Estimates for ideal, clean interfaces

Crystal  Functional  Remark  Result
TiN(001) on TaN-terminated TaN(10−11) (tungsten carbide type)  ML-predicted r2SCAN+rVV10  this method has passed no lab check, and failed one on pairs that react  reversible work per unit area to separate the interface into two free surfaces 2.17 J/m^2
hexagonal Pd2Si(11-21)/rhombohedral HgIn(11-20) stack  ML-predicted r2SCAN+rVV10  -  work per unit area to separate the interface into two free surfaces 1.77 J/m^2
cubic LaPb3(110)/tetragonal BaZrN2(001) stack  ML-predicted r2SCAN+rVV10  this method failed a lab check: work of separation  work per unit area to separate the interface into two free surfaces 0.76 J/m^2
hexagonal Cd(0001)/tetragonal AgGaS2(103) stack  ML-predicted r2SCAN+rVV10  this method failed a lab check: work of separation  work per unit area to separate the interface into two free surfaces 0.64 J/m^2
C15 MgCu2(100)/tetragonal WB(001) stack  ML-predicted r2SCAN+rVV10  -  work per unit area to separate the interface into two free surfaces 3.24 J/m^2
cubic TiNiSn(110)/tetragonal PbTiO3(100) stack  ML-predicted r2SCAN+rVV10  -  work per unit area to separate the interface into two free surfaces 1.83 J/m^2
Pnma CaSnO3(001) on Fd-3m Si(110)  ML-predicted r2SCAN+rVV10  -  work per unit area to separate the interface into two free surfaces 2.67 J/m^2
orthorhombic ZrSi(010)/β′-TaRu(101) stack  ML-predicted r2SCAN+rVV10  -  work per unit area to separate the interface into two free surfaces 3.87 J/m^2